Estimates, from a fitted model

For each compound: ML-estimated electrical resistivity [μΩ cm]; ML-estimated melting point [kelvin]; ML-estimated linear thermal expansion coefficient [ppm/K]; ML-estimated formation enthalpy [eV/atom]; ML-estimated Debye temperature [kelvin]
YPPt3 is 90 1728 9.7 -1.05 228
CaC5.9Te0.1 is 43 1955 8.4 -0.08 544
NdMg4 is 42 990 18.2 -0.11 289
IrPd5As is 54 1371 11.7 -0.19 251
Gd0.98Y0.02 (P63/mmc, No. 194) is 140 1518 11.6 -0.08 180
In7Mo3 is 77 1302 12.1 0.02 273
Al2Ni3Se2 is 90 1173 15.8 -0.58 296
NiN2Ga6 is 36 946 13.6 -0.29 354
TbBAu is 68 1744 10.4 -0.63 285
SmAu4Ge12 is 100 911 13.7 -0.14 215
Ga2AlB2 is 13 968 14.2 -0.04 456
Ta2Ag is 30 2064 8.1 0.10 268
LaYAl10 is 33 1342 15.3 -0.32 424
Ho2Ga3Ir is 76 1688 12.0 -0.81 288
La0.02Y0.98Sb is 40 2485 11.1 -1.29 272
Pt3Al2O is 53 1595 10.6 -1.22 278